Estimated by a model fitted to DFT

At the ML-r2SCAN+rVV10 level, the Tl(0001)/GaPO4(01−12) interface (remark: this method failed a lab check: a work of adhesion's change between two substrates) shows a W_sep of 0.34 J/m^2.
According to ML-r2SCAN+rVV10, P6/mmm NbAu2(10-10) on P4/nmm NdSF(001) (remark: this method failed a lab check: work of separation) has a W_sep of 2.22 J/m^2.